# Estimates from a network trained on simulations for known or invented materials (not first-principles results)

magnesium molybdenum oxide (MgMo$_2$O$_4$) (I-4m2), substitutional niobium on the molybdenum site (Nb$_{Mo}$) / ML-r²SCAN (remark: further charges may be stable) / charge-state transition level (0/-) referenced to the VBM: 2.14 eV
hafnium titanium nitride (Hf$_3$Ti$_3$N$_5$) (C2/m), (101) surface / ML-r²SCAN / specific surface energy: 1.69 J/m^2